1. cubic Ca₂GeSi [Fm3̄m]: ML-r2SCAN meta-GGA E_f -0.44 eV per atom
2. amorphous HfO₂–BaO–Ta₂O₅ (89.2 mol% HfO₂, 8.2 mol% BaO, 2.6 mol% Ta₂O₅): ML-r2SCAN+rVV10 (remark: a learned potential made the glass) formation energy E_f -3.69 eV per atom
3. rhombohedral Mn₂FeSn₃F₁₈ [R3̄]: ML-r2SCAN+U effective mass (holes) 13.0 m0
4. body-centered tetragonal In(110) on top of antifluorite Na₂Te(111): ML-r2SCAN+rVV10 (remark: this method failed a lab check) work of separation 0.38 J/m2
5. cubic BaTe(100)/cubic Si(100) interface: ML-r2SCAN+rVV10 with HSE06 band edges ΔE_v (film relative to the substrate) -1.02 eV
6. hexagonal WS₂ [P6₃/mmc], substitutional niobium on the tungsten site: ML-r2SCAN+rVV10 with HSE06 band edges (remark: further charges may be stable) transition level ε(1-/0) measured from the VBM 0.09 eV
7. orthorhombic Li₂HgSiTe₄(010) [Pmn2₁]: ML-r2SCAN+rVV10 valence band maximum below the vacuum level 5.33 eV
8. amorphous Al₀.₆₆B₀.₂₆Mg₀.₀₈O₀.₅₈N₀.₅₈: ML-r2SCAN+rVV10 (remark: a learned potential made the glass) elastic modulus (E) 168 GPa